Surrogate-model predictions

- 3C-SiC (space group F-43m), germanium substituting for silicon next to a carbon atom at an interstitial site: ML-HSE06 binding energy evaluated at the conduction band's bottom -0.22 eV
- monoclinic HfO2, Ag_Hf-Mg_Hf pair: surrogate HSE06 binding energy of the pair in charge state -4 -0.32 eV